Machine-learning estimates, not calculations

hexagonal ZrB2 (0001)/bcc Ta (110) / ML-predicted r2SCAN+rVV10 / work of separation 6.02 J/m²
Pm-3m ScAl3(100) on I4/mmm Ba2SnO4(001) / ML-predicted r2SCAN+rVV10 (remark: this method failed a lab check: work of separation) / work of separation 1.45 J/m²